Cs2Pd3Se4 [Fmmm, No. 69] by ML-HSE06, on the structure from r2SCAN+rVV10 → electronic permittivity in HSE06 6.45
MgCaTe2 [P-4m2, No. 115] by ML-r2SCAN meta-GGA → electronic permittivity 4.48
CaSc2Te4 [Pnma, No. 62] by ML-r2SCAN meta-GGA → electronic permittivity 9.7
BeGa2Se4 [I-42m] by ML-r2SCAN and r2SCAN+rVV10 → electronic permittivity 6.75
LiBeF3 [C2/c] by ML-r2SCAN meta-GGA → electronic permittivity 1.86
C21H15FO2 [P2_1, No. 4] by ML-r2SCAN meta-GGA → electronic permittivity 3.02
TlFeSbF6 [P1] by ML-HSE06 hybrid DFT → electronic permittivity 2.70
FeSn(VO4)2 [P2_1/m, No. 11] by ML-r2SCAN+U and HSE06 → electronic permittivity 4.45